Machine-learning estimates for real and hypothetical materials (not calculations):

Mg4Zn2Ni5 (space group P2/m); ML-r2SCAN meta-GGA; maximum ρλ over the transport axes: 16.9 ×10⁻¹⁶ Ω m²